Approximate values: calculated results with some random noise added.

Method: approximate PBE0; property: trap level Et − Ev (+/0); structure: the C(N)–Mg(B) center in BN (F-43m); value: 0.27 eV.
For a substitutional N impurity (Ge or Si site) at the Si0.75Ge0.25-on-Si(001) interface (1.69×10¹⁴ cm⁻²) (remark: another sort of site lies lower; the alloy is an ordered stand-in; a nearly equal site gives another shift), the energy change on moving the impurity from the main interface site to the Ge site in the second atomic layer of Si0.75Ge0.25 at the approximate hybrid DFT (HSE06) level of theory is 0.06 eV.
Method: approximate hybrid DFT (HSE06); property: migration barrier along [0 0 1]; structure: Na migration by the interstitial mechanism in TiO2 (P42/mnm, rutile, charge +1); value: about 0.09 eV.
This section concerns the CaAgAs (0001)/Sr2PdO3 (001) heterojunction, whose Ec(film) - Ec(substrate) in approximate r2SCAN+rVV10 with HSE06 band edges is 0.50 eV.
Result for the CaZrO3 (010)/BiOI (001) heterojunction, approximate r2SCAN+rVV10 with HSE06 band edges level, Ev(film) - Ev(substrate): about 0.73 eV.
For zinc-vacancy-assisted migration of zinc-site gallium in ZnSe (charge state -1), we find the approximate hybrid DFT (HSE06) energy of the highest saddle point for an impurity jump to be about 2.3 eV.
The approximate hybrid DFT (HSE06) value of the trap level Et − Ev (2+/0) for Ge on La's site next to interstitial H in hexagonal La2O3 (P-3m1) (remark: the host may rearrange around Ge_La–H_i(0)) is about 3.0 eV.
Turning to the Pd (111)–single-layer ZrSe3 interface (remark: the sheet didn't stay whole), the approximate r2SCAN+rVV10 Wad (unrelaxed) amounts to 2.03 J/m².
With approximate DFT (r2SCAN), the energy to transfer the dopant from the Si0.5Ge0.5 interior to the interface for H (interstitial) at the boundary between the Si0.5Ge0.5 layer and the underlying Si(110) (1.19×10¹⁴ cm⁻²) (remark: the alloy is an ordered stand-in) is about -0.05 eV.
Next is the interface of AlGaN (62.5% Al) with In0.0625Al0.375Ga0.5625N, coherently strained to (0001)-oriented GaN, where approximate HSE06 with spin–orbit coupling puts the Ec(second layer) - Ec(first layer) at about -0.52 eV.
The table lists the approximate r2SCAN+rVV10 with HSE06 band edges Ec(film) - Ec(substrate) for the CaPtF6 (01-12)/AlF3 (10-11) heterojunction as about -3.22 eV.
For nitrogen replacing germanium or silicon at the interface of Si0.5Ge0.5 grown on (001)-oriented germanium (1.55×10¹⁴ cm⁻²) (remark: another sort of site lies lower; the alloy is an ordered stand-in), we find the approximate hybrid DFT (HSE06) segregation energy relative to bulk germanium to be -0.47 eV.
The short answer is that the approximate DFT (r2SCAN) segregation energy relative to bulk germanium for substitutional Te on the Ge site at the GaAs/Ge(001) interface (1.55×10¹⁴ cm⁻²) is about -0.20 eV.
The approximate hybrid DFT (HSE06) result for the migration barrier along [0 0 1] of interstitial lithium diffusion in orthorhombic Si2N2O (charge state +1) is 0.36 eV.
In the approximate DFT (r2SCAN) description of N migration by the vacancy mechanism in La2O3 (P-3m1, hexagonal, on O's site, paired with a vacancy of O, charge -1) (remark: At the highest saddle the closed shell isn't the lowest electronic state), the energy of the highest saddle point for an impurity jump is about 1.82 eV.
In the approximate hybrid DFT (HSE06) description of arsenic replacing germanium or silicon at the interface of Si0.5Ge0.5 grown on (001)-oriented germanium (1.55×10¹⁴ cm⁻²) (remark: the alloy is an ordered stand-in), the segregation energy relative to bulk germanium is about -0.1 eV.
[approximate DFT (r2SCAN)] The lowest obtained energy ΔE_min at 3.64 Å defect spacing and charge +2, measured from the closest-pair configuration for the O(N)–Si(Al) center in AlN is about -0.95 eV.
For the Zn(Si)–Cu(i) center in Si, the acceptor ionization energy (0/-) at the approximate DFT (r2SCAN) level of theory is 0.53 eV.
